Estimates, from a fitted model

# ML-estimated volume per atom [Å³]; ML-estimated highest phonon frequency [cm⁻¹]; ML-estimated coefficient of thermal conductivity [W/(m K)]; ML-estimated ΔH_f [eV per atom]
CeBeB5O10 (P21/c): 9.4, 1500, 6.2, -2.97
Sr$_{2}$As$_{2}$H$_{2}$OBr$_{10}$: 27, 1000, 0.45, -1.23
RuKSeClO$_{5}$: 17.4, 890, 2.1, -1.23
HgH$_{6}$N$_{2}$F$_{2}$: 10.0, 2700, 1.3, -0.74
Ba2AsCl: 36, 170, 1.5, -1.92
NaCa4(GaN2)3: 13.9, 720, 3.2, -0.87
Mn(RuO2)2: 11.2, 640, 6.9, -1.38
Pb$_{2}$RuO$_{4}$: 15.2, 660, 1.7, -1.18
Ir$_{2}$CrZn$_{2}$: 13.9, 260, 26, -0.22
HgSnB$_{2}$S$_{6}$: 21, 860, 1.4, -0.44
C$_{4}$H$_{5}$CuNb$_{4}$S$_{2}$: 10.5, 1900, 13, -0.51
PrRb$_{2}$S$_{3}$: 31, 300, 1.3, -1.79
BaRb$_{4}$I$_{6}$Pt$_{2}$Cl$_{8}$: 34, 290, 0.47, -1.32
Ag$_{2}$In$_{3}$LiSb$_{2}$Te$_{3}$: 30, 300, 1.0, -0.34
H8WN2Cu2O3: 9.6, 2700, 1.5, -0.67
Zr$_{3}$Na$_{2}$OF$_{12}$: 12.4, 640, 1.9, -3.82